Crystal  Symmetry  Case  Theory  Remark  Result
Be11Si7O22N2  No. 164  -  ML-r2SCAN, quasi-harmonic to first order  -  mean linear thermal expansion coefficient at room temperature from r2SCAN 2.5 ×10⁻⁶ K⁻¹
HfCl2  No. 194  -  ML-G0W0 with spin-orbit coupling  -  estimated band-gap energy 1.52 eV
a-Si0.59Y0.26Ti0.15O1.87  -  -  ML-r2SCAN  a learned potential made the glass  estimated band gap including tail states 3.40 eV
CsAg2BiCl6  No. 146  at T = 300 K  ML-r2SCAN+rVV10  -  monoisotopic lattice thermal conductivity 0.35 W m-1 K-1
Ga2Se3  No. 169  (10-10) face  ML-r2SCAN  -  ionization potential (IP) 5.85 eV
InGaP2(001) [zincblende (100)]/CaO(100) heterointerface, lattice match 2  -  -  ML-r2SCAN+rVV10 with HSE06 band edges  -  ΔEv (film relative to the substrate) 2.34 eV
Ca4Be3Te3S4  No. 12  (20-1) face  ML-r2SCAN  -  surface energy 0.39 J m⁻²
a-Ge0.04As0.07S0.89  -  -  an ML model of a learned potential  -  density ρ 2.18 g/cm^3